Estimated by a model fitted to DFT

[ML-estimated r²SCAN+rVV10] tetragonal FePd(101)/cubic Nb3Pt(111): work of separation = 3.7 J/m²
[ML-estimated r²SCAN+rVV10] hexagonal FeSn(10-10)/trigonal Ta2N(0001): work of separation = 3.62 J/m²
[ML-estimated r²SCAN+rVV10] cubic KZnF3(110)/cubic AlP(110): work of separation = 1.55 J/m²
[ML-estimated r²SCAN+rVV10] tetragonal NbPd3(001)/cubic ScPt3(100): work of separation = 6 J/m²
[ML-estimated r²SCAN+rVV10] orthorhombic YGe3(010)/cubic RuTe2(100) (remark: this method failed a lab check: work of separation): work of separation = 1.8 J/m²
[ML-estimated r²SCAN+rVV10] rhombohedral Ti8C5(01-12)/cubic TaN(100): work of separation = 4.71 J/m²
[ML-estimated r²SCAN+rVV10] hexagonal Pt2B(0001)/orthorhombic Cu2ZnSiS4(110) (remark: this method failed a lab check: work of separation): work of separation = 1.28 J/m²
[ML-estimated r²SCAN+rVV10] I41/amd MoB(001) on Cmcm CrB(111): work of separation = 4.79 J/m²
[ML-estimated r²SCAN+rVV10] P-3m1 Ni2In3(01-11) on Pm-3m TlCl(110) (remark: this method failed a lab check: work of separation): work of separation = 0.57 J/m²
[ML-estimated r²SCAN+rVV10] Al(111) in contact with ScPO4(100) (remark: this method failed a lab check: a work of adhesion's change between two substrates): work of separation = 0.49 J/m²
[ML-estimated r²SCAN+rVV10] orthorhombic YGe(111)/cubic Rh(100): work of separation = 3.83 J/m²
[ML-estimated r²SCAN+rVV10] cubic ZrRh3(100)/hexagonal Pt2Si3(10-10): work of separation = 4.32 J/m²
[ML-estimated r²SCAN+rVV10] orthorhombic MoGe2(001)/tetragonal GdVO4(110) (remark: this method failed a lab check: work of separation): work of separation = 1.25 J/m²
[ML-estimated r²SCAN+rVV10] tetragonal V3S(101)/hexagonal MgB2(0001): work of separation = 5.58 J/m²
[ML-estimated r²SCAN+rVV10] R-3m Sb(0001) on Pnnm CuSe2(010): work of separation = 0.4 J/m²
[ML-estimated r²SCAN+rVV10] cubic Nb3Ge(100)/orthorhombic CaTi2O4(001): work of separation = 2.25 J/m²
[ML-estimated r²SCAN+rVV10] cubic ThTe(100)/orthorhombic Ir2Si(100): work of separation = 6.09 J/m²
[ML-estimated r²SCAN+rVV10] cubic Co2MnSi(111)/monoclinic TaSe3(10-1): work of separation = 1.77 J/m²
[ML-estimated r²SCAN+rVV10] I41/amd Mo2N(001) on P21/m Pt6Si5(001): work of separation = 3.09 J/m²
[ML-estimated r²SCAN+rVV10] W(110) [Im-3m]/tetragonal AgYTe2(100) (remark: this method failed a lab check: work of separation): work of separation = 2.02 J/m²
[ML-estimated r²SCAN+rVV10] TaN(11-20) [P-62m]/rhombohedral NiCl2(0001) (remark: this method failed a lab check: work of separation): work of separation = 0.28 J/m²
[ML-estimated r²SCAN+rVV10] tetragonal AgGaTe2(101)/cubic YPtSb(110): work of separation = 1.14 J/m²
[ML-estimated r²SCAN+rVV10] Y(0001) in contact with 4H-structured SiC(11−20) (remark: this method failed its lab check): work of separation = 3.34 J/m²
[ML-estimated r²SCAN+rVV10] Al3Sc(111) in contact with NiGe(111) (remark: this method has passed no lab check, and failed one on pairs that react): work of separation = 2.36 J/m²
[ML-estimated r²SCAN+rVV10] cubic InTe(100)/cubic Pd(111): work of separation = 2.25 J/m²
[ML-estimated r²SCAN+rVV10] tetragonal TiAlN2(001) [rock salt (100)]/hexagonal C(0001): work of separation = 0.83 J/m²
[ML-estimated r²SCAN+rVV10] monoclinic Pt3Si(110)/cubic HfO2(111) (remark: this method failed a lab check: work of separation): work of separation = 1.03 J/m²
[ML-estimated r²SCAN+rVV10] trigonal Sb2Te(0001)/cubic TiTc(111): work of separation = 3.48 J/m²
[ML-estimated r²SCAN+rVV10] Pm-3m Ni3Si(110) on F-43m InP(110) (remark: this method failed a lab check: work of separation): work of separation = 3.19 J/m²
[ML-estimated r²SCAN+rVV10] W(100) [Im-3m]/tetragonal BaSe3(001) (remark: this method failed a lab check: work of separation): work of separation = 3.05 J/m²
[ML-estimated r²SCAN+rVV10] Ti(0001) in contact with B-terminated NbB2(0001) (remark: this method has passed no lab check, and failed one on pairs that react): work of separation = 7.16 J/m²
[ML-estimated r²SCAN+rVV10] Cmcm NiB(111) on I4/mcm Ta2Si(101): work of separation = 4.32 J/m²